# ML estimates for known or invented materials (not simulated directly)

ML-r2SCAN meta-GGA gives the W–Li antisite pair in triclinic Li3WO4 (P-1) (charge: 0) a formation energy of a close antisite pair of 3.76 eV.
ML-r2SCAN meta-GGA gives orthorhombic Mn4RhGe(001) (Amm2) a surface formation energy of 1.47 J/m2.
ML-r2SCAN with HSE06 band edges predicts that TaB on 4H-SiC(0001) (remark: this method failed a lab check) has a φ_Bn of 1.34 eV.
ML-HSE06 with spin–orbit coupling predicts that the interface of In0.4375Ga0.5625Sb with In0.375Al0.625As0.5Sb0.5, (001) orientation, at the in-plane lattice constant of GaSb (remark: this method failed a lab check) has an E_c(second layer) - E_c(first layer) of 0.21 eV.